This document contains no calculations or measurements, only machine-learned estimates of what each named method would give. Some random noise has been added.

Using ML-HSE06, we find that the incremental interstitial binding energy for a monovacancy with three B substituted in its first shell in Ge with interstitial Na attached (remark: all defects neutral) is 2.8 eV.
Using ML-HSE06, we find that the interstitial binding energy (relative to the existing neutral cluster and a distant neutral interstitial, positive if bound) for an interstitial S atom attached to the vacancy-dopant cluster SbV in germanium is 3.1 eV.
The binding energy (separated minus paired, all defects neutral) obtained with ML-HSE06 for interstitial F adjacent to P on the Si sublattice in SiGe, ordered as zinc blende (the real alloy is random) is about 1.7 eV.
Modelling SiGe with N at an interstitial site sitting right next to an interstitial Ni atom (remark: all defects neutral) with ML-HSE06, one finds that the defect-defect binding energy is 2.0 eV.
